Output of a DFT surrogate for possibly hypothetical materials (not simulated directly).

| Formula | Method | Remark | CBO (second layer − the first layer) [eV] |
|---|---|---|---|
| In0.125Al0.125Ga0.75Sb/AlAs0.1875Sb0.8125 heterostructure (substrate: InP0.8125Sb0.1875(001)) | ML-HSE06 + spin-orbit coupling | this method failed a lab check | 0.2 |
| GaAs0.3125Sb0.6875/MgSe on InP(001) | ML-HSE06 + spin-orbit coupling | this method failed a lab check | 0.4 |